Approximate values from a learned model for materials that may not exist

ML-DFT (r2SCAN) gives Nb and Mo on each other's sites in NbV6Mo12 (P-1) (charge: 0) a formation energy of a close antisite pair of -0.08 eV.
ML-r2SCAN with HSE06 band edges predicts that the point defect Ca_Ba in ZrBaN2 (P4/nmm) (growth conditions giving the lowest defect formation energy) (remark: further charges may be stable) has a formation energy (EF = Eg/2) of 0.77 eV.
ML-DFT (r2SCAN) predicts that the (111) surface of Zn7Au (Fm-3m) has a H2O adsorption energy (r2SCAN) of -0.23 eV.
ML-DFT (r2SCAN) gives glassy Al0.62Si0.29Ta0.09O1.735 (remark: a learned potential made the glass) a predicted electronic band gap taking tail states into account of 4.10 eV.
ML-DFT (r2SCAN) predicts that the I impurity in Ag at T = 550 K has a ΔG_seg at grain boundaries of -0.64 eV.
ML-r2SCAN+rVV10 gives ordered Ba0.75Sr2.25Al1.5In0.5Bi4 (C2/c) a modulus of rigidity (G) of 20.4 GPa.
ML-DFT (r2SCAN) predicts that Ca3CdS4 (P-43m) has an average electron effective mass of 0.38 m_0.
ML-r2SCAN with HSE06's shift gives amorphous Si63Ca18Ti10Li9 oxide (remark: a learned potential made the glass; this method failed a lab check) a predicted E_Tauc of 4.73 eV.
ML-hybrid DFT (HSE06) predicts that Pa2MgO6 (Immm) has a formation energy from the elements of -3.52 eV/atom.
ML-r2SCAN+rVV10 gives the SnAlAgS4 (011) surface (Imma) an E_surf of 0.62 J/m².
ML-DFT (r2SCAN) predicts that Ba4CaNb2Bi2O13 (P1) (remark: without LO-TO splitting) has an ω_max(Γ) of 782 1/cm.
ML-DFT (r2SCAN) predicts that In4CoFe3 (Cmmm) has a modulus of rigidity (G) of 47.2 GPa.
ML-hybrid DFT (HSE06) predicts that InF2 (C2/c) has an optical permittivity ε_opt of 3.23.
ML-DFT (r2SCAN) gives ThPdS2 (P3m1) an average electron effective mass of 1.41 m_0.
ML-hybrid DFT (HSE06) gives the point defect B_Si in Zn2MgSi5C2N6 (P-1) (remark: further charges may be stable) a (+1/0) charge transition level above the VBM of 0.35 eV.
ML-DFT (r2SCAN) gives PdK2Se2 (P2221) an optical permittivity ε_opt of 6.00.
ML-DFT (r2SCAN) predicts that the Nd2SiSe (112) surface (I41/amd) has an E_surf of 0.81 J/m².
ML-DFT (r2SCAN) predicts that V2CoIr2CuAl2 (P-4m2) has a predicted bandgap energy of 0.00 eV.
ML-r2SCAN+rVV10 gives the B3AsP2 (33-1) surface (Cc) an E_surf of 2.09 J/m².
ML-r2SCAN+rVV10 with HSE06 band edges predicts that a hexagonal Sr(10-10) contact on hexagonal CdS(0001)A (remark: this method failed a lab check) has an n-type SBH of -0.10 eV.
ML-DFT (r2SCAN) gives Sn5In6Sr (Immm) a Drude plasma frequency of 5.54 eV.
ML-hybrid DFT (HSE06) gives Ti4MgO8 (P1) a predicted bandgap energy of 1.38 eV.
ML-r2SCAN+rVV10 predicts that glassy As33Sb41Se26 (remark: a learned potential made the glass) has a formation energy per atom of 0.02 eV/atom.
ML-r2SCAN, quasi-harmonic to first order gives HfB2 (P6/mmm) a mean linear thermal expansion coefficient at 300 K from r2SCAN of 5.0 ×10⁻⁶ K⁻¹.
ML-DFT (r2SCAN) gives glassy In0.57Sn0.27Si0.16O1.715 (remark: a learned potential made the glass) a static dielectric constant of 13.8.
ML-r2SCAN+rVV10 gives glassy Zr0.87Ba0.13O1.87 (remark: a learned potential made the glass) a mass density ρm of 5.42 g/cm^3.
ML-DFT (r2SCAN) gives the point defect Vac_O⁰ in Cu2Ti13K6O31 (R-3m) (at the O-rich extreme) an E_f of 2.48 eV.
ML-DFT (r2SCAN) gives the (111) surface of GeSnO4 (P2/c) an E_surf of 1.39 J/m².
ML-hybrid DFT (HSE06) gives Sr9Nb2OCN10 (P-1) a predicted bandgap energy of 3.05 eV.
ML-r2SCAN+rVV10 predicts that the CoCl2 homobilayer (remark: this method failed a lab check) has a work of separation of 0.207 J/m².
ML-DFT (r2SCAN) gives the Ta3AgSr4S12 (10-1) surface (P21/c) an E_surf of 0.37 J/m².
ML-r2SCAN on a learned potential's paths predicts that O vacancy (Vac_O) diffusion in Ti8O9 (Cm) (path: the easiest) has an activation energy for migration of 2.10 eV.